formula & symmetry & method & remark & result \\
\hline
non-crystalline Hf₀.₅₇Si₀.₁₇Al₀.₁₄Zr₀.₁₂O₁.₉₃ & - & ML-r²SCAN+rVV10 & a learned potential made the glass & Young's modulus E 132 GPa \\
Pt₄TeSe₃ & P3m1 & ML-PBEsol & - & estimated VBM–CBM gap 0.0 eV \\
non-crystalline Y₀.₇₁Zr₀.₂₉OxNy (N/(N+O) = 0.49) & - & ML-r2SCAN & a learned potential made the glass & dielectric constant κ (static) 23 \\
P4/mmm CoPt(101) on P63/mmc MoTe2(0001) & - & ML-r²SCAN+rVV10 & this method failed a lab check & work of interfacial separation 1.2 J/m2 \\
trigonal MgCl₂ (0001) on top of rhombohedral Al₆Ge₅ (101̄1) & - & ML-r²SCAN+rVV10 with HSE06 band edges & - & valence band offset (MgCl₂ relative to Al₆Ge₅) -4.7 eV \\
Sr₄CoTaO₈ & Cmmm & ML-HSE06 & - & estimated VBM–CBM gap 3.8 eV \\
ZnTe/In₀.₀₆₂₅Al₀.₉₃₇₅As₀.₇₅P₀.₂₅ heterostructure grown on Hg₀.₀₆₂₅Cd₀.₉₃₇₅Se(110) & - & ML-HSE06+SOC & this method failed a lab check & conduction band offset (In₀.₀₆₂₅Al₀.₉₃₇₅As₀.₇₅P₀.₂₅ relative to ZnTe) -0.8 eV \\
TmNi₄Sb & I4/mmm & ML-r2SCAN & - & enthalpy of formation -0.4 eV per atom \\